Machine-learning estimates, not calculations

estimated HSE06 predicts that the first-neighbour pair formed by C at a site normally held by O and one Lu atom in place of a host Ge atom in quartz-type GeO2 (remark: shallow levels aren't counted) has a 0/-1 charge-state transition energy above the VBM of 4.05 eV.
ML-HSE06 predicts that a complex of Ca in place of one Ga atom and Y at a Ga site in InGaZnO4 (P2/m) (an ordered alloy) (remark: shallow levels aren't counted) has a ε(0/-1) above the valence band maximum of 0.61 eV.
ML-estimated HSE06 predicts that the Cd_Si-Ta_Si pair in zircon, ZrSiO4 (remark: shallow levels aren't counted) has a location of ε(0/-1) above the valence band edge of 1.52 eV.
ML-estimated HSE06 predicts that one N atom in place of a host O atom adjacent to an extra H atom between lattice sites in rutile SnO2 has a binding energy of the pair in charge state 0 of 1.56 eV.